Estimates for ideal, clean interfaces

estimated r2SCAN+rVV10 predicts that a Rh(100) (Fm3̄m)/Hf₃Te₂(001) (I4/mmm) stack has a separation work of 1.83 J/m².
estimated r2SCAN+rVV10 predicts that a Ti₃Al(0001) (P6₃/mmc)/CsCuO(110) (Cmcm) stack (remark: this method failed a lab check: work of separation) has a separation work of 0.7 J/m².
estimated r2SCAN+rVV10 gives a TmIn₃(100) (Pm3̄m)/LaZn(111) (Pm3̄m) stack a separation work of 2.13 J/m².
estimated r2SCAN+rVV10 gives a NbB₂(0001) (P6/mmm)/ScCl₃(0001) (R3̄) stack (remark: this method failed a lab check: work of separation) a separation work of 0.47 J/m².
estimated r2SCAN+rVV10 gives a CoAl(110) (Pm3̄m)/NbRh₃(100) (Pm3̄m) stack a separation work of 4.7 J/m².
estimated r2SCAN+rVV10 predicts that a MoGe₂(001) (Pnma)/Nb₃Te₄(101̄0) (P6₃/m) stack has a separation work of 1.64 J/m².
estimated r2SCAN+rVV10 predicts that the α-silicon nitride-type Si₃N₄(0001)–Pd(111) interface (remark: this method failed its lab check) has an ideal work of separation (W_sep) of 1.99 J/m².
estimated r2SCAN+rVV10 predicts that a BiVO₄(010) (C2/c)/K₂S₃(010) (Cmc2₁) stack has a separation work of 0.63 J/m².
estimated r2SCAN+rVV10 predicts that P-3m1 Mg3Sb2(0001) on R-3m RbTmS2(10-14) has a separation work of 0.9 J/m².
estimated r2SCAN+rVV10 gives a Mo₂C(010) (Pbcn)/Ti₅Se₄(100) (I4/m) stack a separation work of 2.24 J/m².
estimated r2SCAN+rVV10 gives a GdSb(100) (Fm3̄m)/PbSe(110) (Fm3̄m) stack (remark: this method failed a lab check: work of separation) a separation work of 0.89 J/m².
estimated r2SCAN+rVV10 predicts that P63/mmc K3Bi(0001) on I-42d CuInS2(101) has a separation work of 0.76 J/m².